Surrogate-model predictions

| Compound | System | Functional | Remark | Transition level above valence band (+5/+3) [eV] |
|---|---|---|---|---|
| rock-salt MgO | C on the O sublattice and an extra K atom between lattice sites on neighbouring sites | ML-predicted HSE06 | shallow levels aren't counted | 1.33 |